Properties predicted by machine learning for materials that may not exist

## Cu(001)/Ga2O3(010) (β-gallia structure) stack
ML-r2SCAN+rVV10 with HSE06 band edges results
electron injection barrier: 1.26 eV

## Cr(110) on BaWO4(001) (scheelite structure)
ML-r2SCAN+rVV10 with HSE06 band edges results
electron injection barrier: 1.50 eV

## Zn(0001)/Al2SiO5(101) (andalusite type) stack
ML-r2SCAN+rVV10 with HSE06 band edges results
electron injection barrier: 2.52 eV

## Rh(001)/CaZrO3(001) (orthorhombic perovskite type) stack
ML-r2SCAN+rVV10 with HSE06 band edges results
electron injection barrier: 2.27 eV

## Co(0001)/AlF3(01−12) (rhombohedral trifluoride type) stack
ML-r2SCAN+rVV10 with HSE06 band edges results
electron injection barrier: 2.34 eV

## Zn(0001)/BaWO4(101) (scheelite type) stack
ML-r2SCAN+rVV10 with HSE06 band edges results
electron injection barrier: 2.54 eV

## Zn(0001) on SnO2(100) (rutile structure)
ML-r2SCAN+rVV10 with HSE06 band edges results
electron injection barrier: -0.60 eV

## Ni(111) on SnO(001) (litharge structure)
ML-r2SCAN+rVV10 with HSE06 band edges results
electron injection barrier: -0.21 eV